Machine-learning estimates, not calculations

At the surrogate r2SCAN+rVV10 level, Sb2Te(0001) deposited on SnO2(110) (remark: this method failed a lab check: work of separation) shows a work per unit area to separate the interface into two free surfaces of 0.6 J/m².
At the surrogate r2SCAN+rVV10 level, P-6m2 MoC(10-11) on F-43m TiNiSn(110) (remark: this method failed a lab check: work of separation) shows a work per unit area to separate the interface into two free surfaces of 3.5 J/m².
At the surrogate r2SCAN+rVV10 level, TiRu(111) deposited on AlSb(110) (remark: this method failed a lab check: work of separation) shows a work per unit area to separate the interface into two free surfaces of 3.3 J/m².
At the surrogate r2SCAN+rVV10 level, Co2FeAl(110) deposited on Fe(100) shows a work per unit area to separate the interface into two free surfaces of 4.4 J/m².
At the surrogate r2SCAN+rVV10 level, MoP(10-10) deposited on LaNi2(100) shows a work per unit area to separate the interface into two free surfaces of 3.4 J/m².
At the surrogate r2SCAN+rVV10 level, TmAu(111) deposited on Mg(0001) shows a work per unit area to separate the interface into two free surfaces of 1.8 J/m².
According to surrogate r2SCAN+rVV10, SrGa2Te4(010) deposited on CaF2(111) has a work per unit area to separate the interface into two free surfaces of 0.3 J/m².
At the surrogate r2SCAN+rVV10 level, IrO2(101) deposited on YSb(100) shows a work per unit area to separate the interface into two free surfaces of 2.5 J/m².
At the surrogate r2SCAN+rVV10 level, Fm-3m SrCl2(111) on R-3m Ca2PI(0001) shows a work per unit area to separate the interface into two free surfaces of 0.2 J/m².
According to surrogate r2SCAN+rVV10, Pm-3m SrHg(110) on Fm-3m Rb2Se(111) (remark: this method failed a lab check: work of separation) has a work per unit area to separate the interface into two free surfaces of 0.3 J/m².
According to surrogate r2SCAN+rVV10, MgF2(110) deposited on AgAlSe2(110) has a work per unit area to separate the interface into two free surfaces of 0.4 J/m².
According to surrogate r2SCAN+rVV10, ZrTe5(010) deposited on CaI2(0001) (remark: this method failed a lab check: work of separation) has a work per unit area to separate the interface into two free surfaces of 0.2 J/m².